Estimated by a model fitted to DFT

MgSiAs2(100) [I-42d] covered by CaMg2N2(0001) [P-3m1]; ML-estimated r2SCAN+rVV10; work of separation: 1.5 J m⁻²